Values estimated by a neural network for materials that may not exist

tellurium in copper at 500 K; ML-r2SCAN; Gibbs free energy of grain boundary segregation: -1.0 eV